{"formula": "NiCuCd2Zn2", "sg": "Amm2", "case": "(011) surface", "xc": "ML-r²SCAN", "work function [eV]": 4.19}
{"formula": "Sn₄Pd₆Ca", "sg": "#187", "case": "(112̄0) slab", "xc": "ML-r2SCAN+rVV10", "work function [eV]": 4.26}
{"formula": "Cu3SmP4", "sg": "I-42m", "case": "(100) surface", "xc": "ML-r²SCAN", "work function [eV]": 4.47}
{"formula": "Ga₈Cr₂VMnMg₂", "sg": "#123", "case": "(102) slab", "xc": "ML-r²SCAN", "work function [eV]": 4.16}
{"formula": "AgPd₄Se", "sg": "#62", "case": "(001) slab", "xc": "ML-r²SCAN", "work function [eV]": 4.80}
{"formula": "Pt₂Co", "sg": "#71", "case": "(010) slab", "xc": "ML-r²SCAN", "work function [eV]": 5.22}
{"formula": "Ta4V6PdSe18", "sg": "C222", "case": "(021) surface", "xc": "ML-r²SCAN", "work function [eV]": 5.12}
{"formula": "Cu6AuIn", "sg": "P-6m2", "case": "(10-10) surface", "xc": "ML-r²SCAN", "work function [eV]": 4.50}
{"formula": "NiAs", "sg": "#62", "case": "(001) slab", "xc": "ML-r2SCAN+rVV10", "work function [eV]": 4.95}
{"formula": "In₃Pr₂P₄", "sg": "#31", "case": "(100) slab", "xc": "ML-r2SCAN+rVV10", "work function [eV]": 4.02}
{"formula": "Ag₇Mg₆", "sg": "#166", "case": "(112̄0) slab", "xc": "ML-r²SCAN", "work function [eV]": 3.95}
{"formula": "PdY₆Se₂S₃", "sg": "#12", "case": "(111) slab", "xc": "ML-r2SCAN+rVV10", "work function [eV]": 2.88}